Calculated results with some random noise added

approximate r2SCAN predicts that interstitial W atoms in the +6 charge state in zircon, ZrSiO4 has a migration barrier (along [0 0 1]) of 1.62 eV.
approximate r2SCAN gives migration of interstitial Si in ZnTe (F-43m) (zinc-blende, charge 0) a migration enthalpy (in all three dimensions) of 0.58 eV.